AuAgF$_5$ (C2/c, no. 15)
functional: ML-r2SCAN+rVV10
energy of formation: -1.24 eV/atom

YRuCoCr (F$\bar{4}$3m, no. 216)
functional: ML-r2SCAN
energy of formation: 0.06 eV/atom

Li$_6$B$_4$O$_9$ (P2$_1$/c, no. 14)
functional: ML-r2SCAN
energy of formation: -2.50 eV/atom

GaZn$_3$Y$_4$ (R$\bar{3}$m, no. 166)
functional: ML-r2SCAN
energy of formation: -0.48 eV/atom

LaFeCuC (P4/nmm)
functional: ML-r2SCAN
energy of formation: -0.07 eV/atom

PbPrO$_4$ (P2$_1$/c, no. 14)
functional: ML-r2SCAN
energy of formation: -2.03 eV/atom

CuY$_3$Ca$_2$ (P6$_3$/mmc, no. 194)
functional: ML-r2SCAN
energy of formation: 0.02 eV/atom

CdAuSm (P$\bar{6}$2m, no. 189)
functional: ML-r2SCAN
energy of formation: -0.74 eV/atom